Surrogate-model predictions

| formula | space group | case | method | migration barrier [eV] |
|---|---|---|---|---|
| fluorite-type NiSi₂ | #225 | Si-vacancy-assisted migration of Si-site Ti | ML-predicted r2SCAN | 1.94 |
| garnet Y₃Al₅O₁₂ | #230 | interstitial Br diffusion, q = +1 | surrogate HSE06 | 1.14 |
| SnO | P4/nmm | S migration by the interstitial mechanism, tetragonal, charge +2 | ML-HSE06 | 1.16 |
| zinc blende ZnTe | #216 | interstitial Be diffusion, q = +2 | ML-HSE06 | 0.58 |